Q: What does ML-r2SCAN give for Rh at infinite dilution in α-Al?
A: The solution energy referenced to the solute's elemental chemical potential is -2.19 eV.

Q: What does ML-HSE06 give for Zn3BeO4 [P-4m2]?
A: The predicted band-gap energy is 3.26 eV.

Task: estimate the ML-r2SCAN+rVV10 result for BiYLi2Te2Se2 [P2_12_12_1].
Answer: predicted band-gap energy 1.67 eV

Q: What does ML-r2SCAN+rVV10 give for the Os (0001)/CrB-structured TaB (111) interface (remark: this method failed a lab check)?
A: The interfacial work of separation is 5.47 J m-2.

Task: estimate the ML-r2SCAN result for Ga2Zn4Ag5 [P4_2/mnm].
Answer: predicted band-gap energy 0.00 eV

Q: What does ML-r2SCAN give for Ge11RuSi12O48 [C222]?
A: The static dielectric constant is 5.54.

Task: estimate the ML-r2SCAN result for a crystalline Mo3Mg electrode on Al2O3 (remark: a learned potential made the glass; this method failed a lab check).
Answer: effective work function (EWF) 4.01 eV

Task: estimate the ML-r2SCAN+rVV10 result for Fm-3m LiH(100) on Fm-3m NaF(100) (remark: this method failed a lab check).
Answer: interfacial work of separation 0.35 J m-2

Task: estimate the ML-HSE06 result for the ZnSbPO6(10-12) surface [P-31c] (from the bulk band edges).
Answer: VBM depth below vacuum 9.39 eV

Task: estimate the ML-HSE06 result for La6Ba6Te2O17 [P-3m1].
Answer: predicted band-gap energy 1.65 eV

Q: What does ML-HSE06 give for AuSrCsS2 [Cmme]?
A: The ion-clamped dielectric constant is 4.33.

Q: What does ML-r2SCAN with HSE06 band edges give for a vanadium atom occupying a Li lattice site in Zn2Li2Ca3Sb4 [P-3m1] (in the growth that favours it most) (remark: further charges may be stable)?
A: The formation energy (E_F = E_g/2) is 0.94 eV.